At the ML-r²SCAN with HSE06 band edges level, Sc on Be's site in Ag2BeSiS4 (I-4) (remark: further charges may be stable) shows a (0/-1) level relative to the valence band maximum of 2.94 eV. At the ML-r²SCAN with HSE06 band edges level, a missing copper atom (V<sub>Cu</sub>) in enargite-type copper thiophosphate (remark: further charges may be stable) shows a (0/-1) level relative to the valence band maximum of 0.07 eV. According to ML-r²SCAN with HSE06 band edges, a substitutional zirconium impurity at the sulfur site (Zr<sub>S</sub>) in Sc<sub>2</sub>S<sub>3</sub> (scandium(III) sulfide) (R-3m, #166) (remark: further charges may be stable) has a (0/-1) level relative to the valence band maximum of 2.19 eV. According to ML-DD-RSH-CAM, a substitutional lithium impurity at the beryllium site (Li<sub>Be</sub>) in Cd<sub>4</sub>BeTe<sub>5</sub> (cadmium beryllium telluride) (I-4, #82) (remark: further charges may be stable) has a (0/-1) level relative to the valence band maximum of 0.06 eV.